Estimates from a network trained on simulations for known or invented materials (not simulated directly)

- BaSiP2 (C2/c, #15): ML-r2SCAN+rVV10 mean electron mass 0.43 m_e
- Nb2SeOBr2 (Imm2, #44): ML-r2SCAN meta-GGA mean electron mass 1.32 m_e
- Ca2CuF6 (Cmce): ML-r2SCAN meta-GGA mean electron mass 28 m_e
- BaAs (C2/m, #12): ML-r2SCAN+rVV10 mean electron mass 0.49 m_e